compound & functional & remark & work of separation [J/m²] \\
\hline
LiCl(100) (Fm-3m) grown on ThNiSn(110) (F-43m), fit 3 & ML-r2SCAN+rVV10 & this method failed a lab check & 0.45 \\
CeO2(110) (Fm-3m) grown on CuBr(110) (F-43m) & ML-r2SCAN+rVV10 & this method failed a lab check & 0.95 \\
SnSe(010) (Cmcm) grown on Pd(110) (Fm-3m), fit 4 & ML-r2SCAN+rVV10 & this method failed a lab check & 2.58 \\
Im-3m Cs(110) on Pa-3 MgSe2(110) & ML-r2SCAN+rVV10 & this method failed a lab check & 1.18 \\
Ca2Si(100) (Pnma) grown on AlP(110) (F-43m) & ML-r2SCAN+rVV10 & this method failed a lab check & 1.29 \\
Bi2O2Se(101) (I4/mmm) grown on CdS(110) (F-43m) & ML-r2SCAN+rVV10 & this method failed a lab check & 0.51 \\
Im-3m Na(100) on I4/mcm CoSn2(100) & ML-r2SCAN+rVV10 & this method failed a lab check & 1.04 \\
Rb2P3(011) (Fmmm) grown on InP(100) (F-43m), fit 2 & ML-r2SCAN+rVV10 & this method failed a lab check & 0.59 \\
TiAl3(112) (I4/mmm) grown on CdCN2(11-20) (R-3m) & ML-r2SCAN+rVV10 & this method failed a lab check & 1.43 \\
La2O3(110) (Ia-3) grown on Cu2O(111) (Pn-3m) & ML-r2SCAN+rVV10 & this method failed a lab check & 1.38 \\
TaAs(001) (I41md) grown on AlAs(110) (F-43m) & ML-r2SCAN+rVV10 & this method failed a lab check & 2.78 \\
HgI2(001) (P42/nmc) grown on MgTe(11-20) (P63mc) & ML-r2SCAN+rVV10 & this method failed a lab check & 0.17 \\
Fm-3m LiF(100) on P63/mmc NiSb(10-10) & ML-r2SCAN+rVV10 & this method failed a lab check & 0.27 \\
LiZn(111) (Fd-3m) grown on Al4CO4(110) (Cmc21) & ML-r2SCAN+rVV10 & this method failed a lab check & 1.22 \\
NiSb2(101) (Pnnm) grown on AlSb(111)B (F-43m) & ML-r2SCAN+rVV10 & this method failed a lab check & 1.09 \\
AlN(0001)B (P63mc) grown on Sc2Se3(001) (Fddd) & ML-r2SCAN+rVV10 & this method failed a lab check & 1.81 \\
AlN(10-10) (P63mc) grown on SrCu2O2(100) (I41/amd) & ML-r2SCAN+rVV10 & this method failed a lab check & 1.99 \\
PdTe(0001) (P63/mmc) grown on Li2O(111) (Fm-3m) & ML-r2SCAN+rVV10 & this method failed a lab check & 0.46 \\
Pm-3m HfRu(110) on P3221 SiO2(10-11), fit 2 & ML-r2SCAN+rVV10 & this method failed a lab check & 3.05 \\
LaZn(110) (Pm-3m) grown on NiGe(001) (Pnma) & ML-r2SCAN+rVV10 & this method failed a lab check & 2.65 \\
R-3c NdAlO3(01-12) on P63/mmc MgMoN2(10-12) & ML-r2SCAN+rVV10 & this method failed a lab check & 2.12 \\
ThP(100) (Fm-3m) grown on MoSe2(0001) (P63/mmc) & ML-r2SCAN+rVV10 & this method failed a lab check & 0.76 \\
AuSn(0001) (P63/mmc) grown on NbAu2(11-20) (P6/mmm), fit 4 & ML-r2SCAN+rVV10 & this method failed a lab check & 2.52 \\
BeO(11-20) (P63mc) grown on Si(100) (Fd-3m), fit 4 & ML-r2SCAN+rVV10 & this method failed a lab check & 0.64 \\